# Surrogate-model predictions for known or invented materials

ML-r2SCAN meta-GGA gives Cu$_4$Hf$_3$Si$_4$ [#71] a spectral reflectance R(λ) at 650 nm of 47.0 %.